A fitted model's guesses (not first-principles results).

When monolayer PtTe2 on PtTe is calculated with ML-r2SCAN+rVV10, the unrelaxed work of adhesion is 0.45 J/m2.
When the Co(10-10)–1L HfSe2 interface is calculated with ML-r2SCAN+rVV10, the unrelaxed work of adhesion is 1.08 J/m2.
We ran ML-r2SCAN+rVV10 on monolayer HfS2 on TiSe2 and found that its unrelaxed work of adhesion is 0.26 J/m2.
When the NiSi2(111)–1L WSe2 interface is calculated with ML-r2SCAN+rVV10, the unrelaxed work of adhesion is 0.36 J/m2.
When the Cu(110)–1L ZrSe2 interface is calculated with ML-r2SCAN+rVV10, the unrelaxed work of adhesion is 1.13 J/m2.
When monolayer MoSSe (S side down) on Td-MoTe2 is calculated with ML-r2SCAN+rVV10, the unrelaxed work of adhesion is 0.28 J/m2.
When the Y(10-10)–1L SnO interface is calculated with ML-r2SCAN+rVV10, the unrelaxed work of adhesion is 1.69 J/m2.
When the Ru(10-11)–1L Bi2Se3 interface is calculated with ML-r2SCAN+rVV10, the unrelaxed work of adhesion is 4.14 J/m2.
When the Td-WTe2–1L Sb2Te3 interface is calculated with ML-r2SCAN+rVV10, the unrelaxed work of adhesion is 0.26 J/m2.
We ran ML-r2SCAN+rVV10 on the Ni(100)–1L h-BN interface and found that its unrelaxed work of adhesion is 0.83 J/m2.
When the Cu(100)–1L GeSe interface is calculated with ML-r2SCAN+rVV10, the unrelaxed work of adhesion is 1.34 J/m2.
We ran ML-r2SCAN+rVV10 on monolayer PdS2 on Ga(010) and found that its unrelaxed work of adhesion is 1.29 J/m2.